Estimates for ideal, clean interfaces

cubic CoGa(110) on H-phase Ti2AlN(0001) / ML-r2SCAN+rVV10 / work of separation 4.7 J/m²